Values estimated by a neural network for known or invented materials (not first-principles results)

Formula & Symmetry & System & Functional & Remark & Result \\
\hline
Cd$_4$Bi$_3$SbAs$_4$ & R$\bar{3}$m & - & ML-r2SCAN+rVV10 & - & shear modulus 21.6 GPa \\
amorphous Se66Er34 oxynitride with 40% N & - & - & ML-r²SCAN & a learned potential made the glass & formation energy -1.61 eV/atom \\
non-crystalline NbSiO$_x$ (Nb:Si = 69:31) & - & - & ML-r2SCAN with HSE06's shift & a learned potential made the glass; this method failed a lab check & estimated Tauc gap 4.36 eV \\
RbHfF$_5$ & Cmce & Ba replacing Rb & ML-r2SCAN with HSE06 band edges & further charges may be stable & transition level above valence band (+1/0) 7.84 eV \\
AgHg2BS4 & Pmn21 & Co on B's site & an ML model of the study of a defect (r2SCAN, against HSE06's band edges) & further charges may be stable & defect's formation energy in mid-gap, under the growth that favours it 0.75 eV \\
Zn2Si3O8 & P4332 & - & ML-r2SCAN, quasi-harmonic to first order & - & mean linear thermal expansion at 300 K by r2SCAN 4.3 10⁻⁶/K \\
non-crystalline As–Sb–Te (55 at.% As, 17 at.% Sb and 28 at.% Te) & - & - & ML-r2SCAN with HSE06's shift & a learned potential made the glass; this method failed a lab check & estimated Tauc gap 0.54 eV \\
SrY$_2$O$_4$ & Cmcm & (130) facet, from the bulk band edges & ML-r²SCAN & - & ionization potential 4.61 eV \\
Ho$_2$CoFeO$_6$ & R$\bar{3}$ & - & ML-r2SCAN+U and HSE06 & - & static permittivity 21.1 \\
Ir & Fm-3m & dilute Co solute & ML-r²SCAN & - & heat of solution from its element 0.12 eV \\
CaY$_4$ZnNi$_2$Rh$_2$ & P6$_3$/mmc & Rh–Y exchange defect, charge: 0 & ML-r2SCAN+rVV10 & - & energy to exchange two nearby atoms 3.03 eV \\
Ba$_{10}$Zn$_2$Ga$_3$Cu$_5$ & P2$_1$/m & - & ML-r²SCAN & - & plasma frequency 1.52 eV \\
zinc monoantimonide (100) covered by iridium monosilicide (010) & - & - & ML-r2SCAN+rVV10 with HSE06 band edges & this method failed a lab check & electron barrier 0.63 eV \\
LuScO$_3$ & Ibca & - & ML-r²SCAN & - & estimated band gap 4.42 eV \\
MgCdTeSe & R3m & C replacing Se & ML-DD-RSH-CAM & further charges may be stable & transition level above valence band (0/-1) 0.55 eV \\
non-crystalline Si-Y-Al-O-N (cation ratio Si:Y:Al = 53:35:12, N/(N+O) = 0.17) & - & - & ML-r²SCAN & a learned potential made the glass & estimated gap with tail states 3.84 eV \\